Approximate values from a learned model for real and hypothetical materials.

At the ML-r²SCAN level, Y₂Ag₂O₂TeS (#99) shows an average electron effective mass of 0.33 mₑ.
At the ML-r²SCAN level, SrCa2RhF6 (P21/c) shows an average electron effective mass of 13.1 mₑ.